Machine-learning estimates, not calculations

| compound | symmetry | system | functional | remark | result |
|---|---|---|---|---|---|
| ferroelectric orthorhombic HfO2 | - | Co interstitial beside Si substituting for Hf | ML-predicted HSE06 | shallow levels aren't counted | distance of the +3/+2 level below the conduction band 4.27 eV |
| zinc-blende GaP | F-43m | single O atom replacing P directly beside substitutional As on the P site | surrogate HSE06 | shallow levels aren't counted | transition level below conduction band (+1/-1) 0.92 eV |
| HfSiO4 | I41/amd | Te on the O site next to Te in place of one O atom | estimated HSE06 | - | binding energy for all-neutral constituents 0.76 eV |
| low quartz (SiO2) | - | interstitial Li next to interstitial N | ML-predicted HSE06 | shallow levels aren't counted | (+1/0) level measured from the valence band maximum 2.41 eV |
| β-Ga2O3 | - | H_i interstitial beside a Be_i interstitial | estimated HSE06 | shallow levels aren't counted | ε(+3/+1) above the valence band maximum 3.56 eV |
| C | - | Li substituting C and migrating via a C vacancy in charge state +1, diamond-cubic | ML-estimated r2SCAN | - | migration barrier 6.59 eV |
| bixbyite Sc2O3 | - | Be on the Sc sublattice adjacent to substitutional Ni on the Sc site | surrogate HSE06 | shallow levels aren't counted | ε(0/-1) measured down from the conduction band edge 4.11 eV |
| Si3N4 | P63/m | interstitial Sc [+1], β-phase | ML-predicted r2SCAN | - | energy barrier for diffusion (excluding formation) 0.45 eV |
| rock-salt MgO | - | As in place of one O atom next to B in place of one Mg atom | ML-predicted HSE06 | shallow levels aren't counted | thermodynamic +6/+4 level above the valence band 0.2 eV |
| ZnSe | F-43m | interstitial Zr diffusion, zinc-blende, charge +2 | surrogate r2SCAN | - | activation energy for migration 1.34 eV |
| ZrSiO4 | I41/amd | +4 state of Sn_i, zircon-type | ML-predicted r2SCAN | - | diffusion barrier 1.26 eV |
| SiC | - | Fe on interstitial sites in charge state +1, 3C | estimated r2SCAN | - | rate-limiting migration barrier 2.5 eV |
| HfZrO4 | - | diffusing N interstitials carrying total charge +5, ordered ferroelectric | surrogate r2SCAN | - | migration barrier 1.12 eV |
| ZrO2 | P21/c | vanadium migration by the interstitial mechanism, monoclinic, charge 0 | surrogate HSE06 | - | migration barrier 2.47 eV |
| c-Si | - | interstitial Si beside a Cr atom at an interstitial site | ML-predicted HSE06 | shallow levels aren't counted | +2/+1 charge-state transition energy above the VBM 0.07 eV |
| tetragonal SrTiO3 | - | Be on Sr's site next to interstitial Be | surrogate HSE06 | - | Fermi-level-dependent binding energy at the conduction band's bottom 0.86 eV |
| wurtzite AlN | - | Sb substituting for Al as a nearest neighbour of Be on the Al sublattice | ML-predicted HSE06 | - | binding energy (positive if they attract) (Be_Al(-1) + Sb_Al(0) → Be_Al–Sb_Al(-1)) 0.33 eV |
| rutile GeO2 | - | nearest-neighbor pair of substitutional lanthanum on the germanium sublattice and hafnium on the germanium site | surrogate HSE06 | - | binding energy of the neutral pair 0.25 eV |
| Y3Al5O12 | - | -2 state of C_i, garnet | ML-HSE06 | - | activation energy for migration 1.39 eV |
| crystalline InGaZnO4, with Ga and Zn ordered in rows | - | substitutional Mg on the Zn site as a nearest neighbour of the W_Zn substitutional defect | ML-estimated HSE06 | - | binding energy of the pair in charge state +1 0 eV |
| rutile SnO2 | - | Cl interstitial next to Zr substituting for Sn | ML-HSE06 | - | binding energy (positive if they attract) (between neutral defects) 0.44 eV |
| α-Al2O3 | - | first-neighbour pair formed by an interstitial Li atom and substitutional Hf on the Al site | surrogate HSE06 | shallow levels aren't counted | thermodynamic 0/-1 level above the valence band 7.3 eV |
| bixbyite In2O3 | Ia-3 | S at an O site next to a Li_i interstitial | ML-HSE06 | - | neutral-state association energy 0.06 eV |
| YF3 | Pnma | interstitial Ga diffusion, orthorhombic, charge -1 | surrogate r2SCAN | - | hopping barrier for long-range diffusion 0.67 eV |
| wurtzite ZnO | - | vacant Zn site and the Cu interstitial side by side | ML-HSE06 | - | complex binding energy, v_Zn(-2) + Cu_i(+1) → v_Zn–Cu_i(-1) 2.68 eV |
| InP | F-43m | C in interstitial configuration [+4], zinc-blende | surrogate HSE06 | - | migration enthalpy 1.87 eV |
| cubic Y2O3 | - | Mg_Y-Ta_Y complex | surrogate HSE06 | - | binding energy (positive if they attract) (Mg_Y(-1) + Ta_Y(-1) → Mg_Y–Ta_Y(-2)) -0.02 eV |
| ZnTe | - | -1 state of Mo_Zn–V_Zn pair, zinc-blende | ML-HSE06 | - | migration barrier 1.59 eV |
| wurtzite GaN | - | Sn_i in charge state 0 | ML-r2SCAN | - | energy barrier for diffusion (excluding formation) 1.43 eV |
| GaAs | F-43m | Hf migration by the interstitial mechanism, zinc-blende, charge +1 | ML-HSE06 | - | migration enthalpy 2.09 eV |
| WSe2 | - | +3 state of As_i, bulk 2H | ML-predicted r2SCAN | - | hopping barrier for long-range diffusion 1.41 eV |
| ZnS | - | interstitially diffusing Re carrying total charge +3, zinc-blende | ML-HSE06 | - | migration enthalpy 1.38 eV |